ML estimates for materials that may not exist

ZnSe/GaAs0.8125Sb0.1875 on Zn0.875Cd0.125S(001); ML-HSE06 + SOC (remark: this method failed a lab check); conduction band offset of the second layer with respect to the first layer -0.09 eV
CaPt2AuB (calcium platinum gold boride) (I4mm), (100) face; ML-DFT (r2SCAN); surface energy per unit area 1.28 J m-2